palladium boride (Pd$_{8}$B) [Fm$\bar{3}$m], migration of the palladium vacancy, path: the easiest; ML-r²SCAN on a learned potential's paths; activation barrier for hopping 0.92 eV
BaSrCaWO$_{6}$ [Pc], migration of the oxygen vacancy, ion charge: -2, path: the easiest; ML-HSE06 on a learned potential's paths; activation barrier for hopping 0.79 eV
WC [P-6m2], C migration by the vacancy mechanism, path: the easiest; ML-r²SCAN on a learned potential's paths; activation barrier for hopping 3.82 eV
ZnSi$_{2}$S$_{5}$ [Cmcm], interstitial zinc (Zn$_\text{i}$) diffusion, ion charge: 2, path: the easiest; ML-HSE06 on a learned potential's paths; activation barrier for hopping 0.70 eV
ZnSi$_{4}$C$_{4}$ [P$\bar{3}$m1], migration of the carbon vacancy, path: the easiest; ML-HSE06 on a learned potential's paths; activation barrier for hopping 2.78 eV
ordered Hg$_{0.25}$Cd$_{0.75}$Te [P$\bar{4}$3m], interstitial cadmium (Cd$_\text{i}$) diffusion, ion charge: 2, path: the easiest; ML-HSE06 on a learned potential's paths; activation barrier for hopping 0.63 eV
gadolinium(III) oxide [Ia$\bar{3}$], migration of the gadolinium vacancy, ion charge: 3, path: the easiest; ML-r²SCAN on a learned potential's paths; activation barrier for hopping 2.48 eV
Mg$_{2}$Al$_{2}$BiP$_{3}$O$_{14}$ [R$\bar{3}$m], interstitial magnesium (Mg$_\text{i}$) diffusion, ion charge: 2, path: the easiest; ML-r²SCAN on a learned potential's paths; activation barrier for hopping 1.18 eV